Neither calculated nor measured, every value below is a machine-learned model's estimate of what the named method would find. Some random noise has been added.

The ML-estimated HSE06 functional places the interstitial detachment energy (cost of moving the added interstitial far from the cluster, all species neutral) for Cu at an interstitial site attached to a complex of one vacancy and four Te on adjoining lattice sites in Ge at 1.26 eV.
For a system consisting of the interface between Sr(001) and Ti-ended Mn5Si3-type Ti5Si3(0001) containing 7.7 F atoms per square nanometre (remark: not checked against measurements), the ML-estimated r2SCAN relaxed work of separation (cost per unit area of detaching the film, with the impurity on the more favourable face) is about 1.2 J/m².
The short answer is that the ML-estimated r2SCAN+rVV10 work of separation (relaxed separated slabs minus the joined interface, per unit area, with the impurity on its preferred side) for the Al3Sc(111)-on-SiC(11-20) (4H structure) interface carrying 9.3e14 N atoms per square centimetre (remark: this method failed its lab check) is 2.4 J/m2.
Evaluating the segregation energy (minimum dopant energy over interface sites minus its energy within the semiconductor) for the Au/Si(111) heterointerface hosting a single Sc interstitial (remark: an idealized interface) with ML-estimated r2SCAN gives -3.4 eV.
For the work of separation for the Cu(001)/C-ended WC(0001) (tungsten carbide structure) interface after the addition of F at a dose of 6.8e14 cm^-2 (remark: this method has passed no lab check, and failed one on pairs that react), the ML-estimated r2SCAN+rVV10 value is about 1.55 J/m2.
If you need the binding energy (energy released when two neutral defects form a neutral pair) for an empty As lattice site as a nearest neighbour of the Nb-on-Al substitution in AlAs (F-43m), ML-estimated HSE06 gives 1.54 eV.
If you need the binding energy (energy released when two neutral defects form a neutral pair) for an interstitial Cl atom in the first coordination shell of a single Ru interstitial in zircon, ZrSiO4, ML-estimated HSE06 gives 4.66 eV.
According to ML-estimated HSE06, the neutral-interstitial binding energy for one W atom in an interstitial position trapped by a vacant site bordered by one Si in substitutional positions in germanium equals about 3.86 eV.
For the nearest-neighbour configuration of the La_Ge substitutional defect and the V_Si defect in SiGe (F-43m), the ML-estimated HSE06 complex binding energy (sum of the two neutral formation energies minus that of the neutral pair) is about 3.6 eV.
